Formula & Space group & Theory & Remark & top zone-centre optical mode [cm⁻¹] \\
\hline
rhombohedral NiBa4O6 & R-3c, no. 167 & ML-r2SCAN+U & without LO-TO splitting & 498 \\